Learned estimates of DFT results for known or invented materials

* Ba3LaAlS6 (R-3c): ML-r²SCAN+rVV10 and r²SCAN integrated intensity of the strongest infrared absorption band 1639 km/mol
* Cu2CoF6 (Cc): ML-PBEsol+U integrated intensity of the strongest infrared absorption band 368 km/mol